Br in Ru at 400 K
functional: ML-r2SCAN
free energy of grain boundary segregation: -1.63 eV